| formula | space group | case | functional | remark | result |
|---|---|---|---|---|---|
| CaSc5Al5O16 | P1 | - | ML-r2SCAN meta-GGA | - | bulk modulus 197 GPa |
| KMnHP3O10 | P-1 | at 300 K | ML-r2SCAN+U | - | phonon thermal conductivity of the isotopically pure crystal 1.8 W/m-K |
| junction between LaInO$_3$ and K$_{0.5}$Ag$_{0.5}$SbO$_3$, pseudomorphic on SrTiO$_3$(001) | - | - | an ML model of a dielectric-dependent hybrid + SOC | this method failed a lab check | conduction band step from LaInO$_3$ to K$_{0.5}$Ag$_{0.5}$SbO$_3$ -3.6 eV |
| LiLu2AgGe8S12 | P1 | - | ML-r2SCAN meta-GGA | - | bulk modulus 35 GPa |
| ordered Zr$_{0.75}$Ti$_{0.25}$O$_2$ | I$\bar{4}$2m, no. 121 | - | ML-HSE06 hybrid DFT | - | estimated band-gap energy 5.2 eV |
| NSn | P2$_1$3, no. 198 | - | ML-r2SCAN meta-GGA | - | electrical resistivity at 300 K 34 micro-ohm cm |
| cesium mercury scandium selenide CsHgScSe$_3$ | Cmcm, no. 63 | (110)-oriented surface | ML-r2SCAN meta-GGA | - | surface formation energy 0.3 J/m2 |
| melt-quenched amorphous As–Te–Se (60 at.% As, 7 at.% Te and 33 at.% Se) | - | - | ML-HSE06 hybrid DFT | a learned potential made the glass | estimated bandgap without tail states 1.8 eV |
| Au(111)–1L ZrS$_3$ interface | - | - | ML-r2SCAN+rVV10 | - | rigid work of separation 0.5 J/m2 |
| Ni-Rh-Ga compound Ni$_4$RhGa$_3$ | P4/mmm, no. 123 | - | ML-r2SCAN meta-GGA | - | plasma frequency 4.1 eV |
| lithium in tantalum at 700 K | - | - | ML-r2SCAN meta-GGA | - | grain boundary segregation free energy -0.9 eV |
| melt-quenched amorphous Sn–Ge–Si (13 at.% Sn, 32 at.% Ge and 55 at.% Si) | - | - | ML-r2SCAN+rVV10 | a learned potential made the glass | ρ 4.5 g/cm^3 |